ML estimates

| Formula | Space group | System | Theory | Remark | Result |
|---|---|---|---|---|---|
| RhIn6 | Ccce | (111) surface | ML-r²SCAN | - | work function 4.05 eV |
| a-(Te<sub>0.84</sub>Ti<sub>0.16</sub>)O<sub>2</sub> | - | - | ML-r2SCAN+rVV10 | a learned potential made the glass | density 5.35 g/cm³ |
| In<sub>0.5625</sub>Al<sub>0.125</sub>Ga<sub>0.3125</sub>As/In<sub>x</sub>Al<sub>1−x</sub>P (x = 0.75) heterojunction, (001) orientation, at the in-plane lattice constant of GaAs | - | - | ML-HSE06 + spin-orbit coupling | this method failed a lab check | electron barrier from the first layer into the second 0.52 eV |
| FeRu on an a-SiO<sub>2</sub> substrate | - | - | ML-r²SCAN | a learned potential made the glass; this method failed a lab check | effective work function 4.38 eV |
| nickel containing dissolved strontium at 900 kelvin | - | - | ML-r²SCAN | - | free energy of segregation to grain boundaries -2.15 eV |
| Zn4HfN4 | Pccn | - | ML-r²SCAN | without LO-TO splitting | highest zone-center phonon frequency 770 cm-1 |
| orthorhombic C<sub>13</sub>H<sub>14</sub>N<sub>4</sub>O<sub>5</sub> | C222<sub>1</sub>, No. 20 | - | ML-r2SCAN+rVV10 | - | estimated band gap 2.46 eV |
| rhombohedral Zn<sub>4</sub>Li<sub>13</sub>N<sub>7</sub> | R3m, No. 160 | T/K = 300 | ML-r²SCAN | - | isotopically pure lattice thermal conductivity 3.9 W/(m K) |
| InAs<sub>1−x</sub>P<sub>x</sub> (x = 0.875)/In<sub>x</sub>Al<sub>1−x</sub>As (x = 0.1875) heterojunction, (110) orientation, at the in-plane lattice constant of InP | - | - | ML-HSE06 + spin-orbit coupling | this method failed a lab check | hole barrier from the first layer into the second -0.02 eV |
| tetragonal Tc<sub>3</sub>NbEu<sub>9</sub>Sr<sub>2</sub>O<sub>22</sub> | P4mm, No. 99 | - | ML-r²SCAN | - | bulk modulus 141 GPa |
| monoclinic ordered Al<sub>0.25</sub>Ga<sub>0.75</sub>N | Cm, No. 8 | - | ML-r²SCAN | - | static dielectric constant 9.3 |
| orthorhombic CuKSe<sub>2</sub> (001) surface | Pmmm, No. 47 | - | ML-r2SCAN+rVV10 | - | work function 2.23 eV |
| amorphous tin silicon tungsten oxide (Sn<sub>0.57</sub>Si<sub>0.36</sub>W<sub>0.07</sub>O<sub>2.07</sub>) | - | - | ML-r2SCAN+rVV10 | a learned potential made the glass | density 4.90 g/cm³ |
| monoclinic TiCu<sub>2</sub>Se<sub>3</sub> | C2/m, No. 12 | P<sub>Se</sub>, growth conditions most conducive to defect formation | ML-r2SCAN with HSE06 band edges | further charges may be stable | formation energy with Fermi level in mid gap 0.72 eV |
| Sr3Sc4O9 | R-3m | Sr on Sc's site | ML-HSE | further charges may be stable | transition level above valence band (0/-1) 0.66 eV |
| monoclinic Mg<sub>2</sub>Na<sub>3</sub>SbS<sub>6</sub> | C2/m, No. 12 | Vac<sub>S</sub> | ML-r2SCAN+rVV10 with HSE06 band edges | further charges may be stable | transition level above valence band (+1/0) 1.25 eV |
| hexagonal W<sub>2</sub>NiCdO<sub>8</sub> | P-6, No. 174 | T/K = 300 | ML-r2SCAN+U | - | isotopically pure lattice thermal conductivity 3.02 W/(m K) |
| Cs2IrAgH6 | P-3m1 | (01-12) surface, from the bulk band edges | ML-r²SCAN | - | ionization energy 4.36 eV |
| monoclinic Nb<sub>3</sub>NiBiPb<sub>3</sub>O<sub>13</sub> (010) surface | Cc, No. 9 | from the bulk band edges | ML-r²SCAN | - | ionization energy 5.71 eV |
| orthorhombic InZr<sub>4</sub> | Imma, No. 74 | - | ML-r²SCAN | - | formation energy -0.15 eV/atom |
| LaScO<sub>3</sub>/CaSnO<sub>3</sub> heterojunction, (001) orientation, at the in-plane lattice constant of BaSnO<sub>3</sub> | - | - | an ML model of a dielectric-dependent hybrid + spin-orbit coupling | this method failed a lab check | electron barrier from the first layer into the second -2.46 eV |
| a-Se-Te-Si-Ge (18 at.% Te, 10 at.% Si and 9 at.% Ge, balance Se) | - | - | ML-r2SCAN+rVV10 | a learned potential made the glass | density 4.26 g/cm³ |
| film of orthorhombic PbBi<sub>2</sub>S<sub>4</sub>(001) on orthorhombic LaScO<sub>3</sub>(001), fit 2 | - | - | ML-r2SCAN+rVV10 with HSE06 band edges | - | valence offset (film less substrate) 1.42 eV |
| rhombohedral ScKS<sub>2</sub> | R-3m, No. 166 | - | ML-r2SCAN and r2SCAN+rVV10 | - | electronic permittivity 5.14 |
| rhombohedral Ir<sub>6</sub>V (01-12) surface | R-3, No. 148 | - | ML-r2SCAN+rVV10 | - | work function 5.13 eV |
| bilayer of Cd<sub>3</sub>In<sub>2</sub>S<sub>6</sub> | - | - | ML-r2SCAN+rVV10 | this method failed a lab check | work of separation 0.435 J/m² |
| tetragonal Ru<sub>2</sub>NbZr<sub>3</sub>Sr<sub>6</sub>O<sub>18</sub> | I4/m, No. 87 | - | ML-r²SCAN | without LO-TO splitting | highest zone-center phonon frequency 835 cm-1 |
| Hf3SnC | Pm-3m | (110) surface | ML-r²SCAN | - | surface energy 1.72 J/m2 |
| hexagonal GdFBr | P6<sub>3</sub>mc, No. 186 | - | ML-HSE | - | estimated band gap 1.47 eV |
| Imma Zn2SnO4(101) [spinel (111)] on P63/mmc GaS(0001) | - | - | ML-r2SCAN+rVV10 with HSE06 band edges | - | valence offset (film less substrate) 0.57 eV |
| orthorhombic Ni<sub>2</sub>BiBP<sub>2</sub>O<sub>10</sub> | Cmc2<sub>1</sub>, No. 36 | - | ML-HSE | - | electronic permittivity 3.48 |
| orthorhombic SrTe<sub>2</sub>S<sub>7</sub> | Imma, No. 74 | - | ML-r²SCAN | - | bulk modulus 19.6 GPa |